* La2ZnSb4 (lanthanum zinc antimonide) (space group P-4m2): ML-r2SCAN+rVV10 cohesion energy calculated with SO coupling 3.93 eV/atom